Task: estimate the ML-DFT-r2SCAN result for Ti4Pb2C2O in P-3m1.
Answer: Young's modulus 135 GPa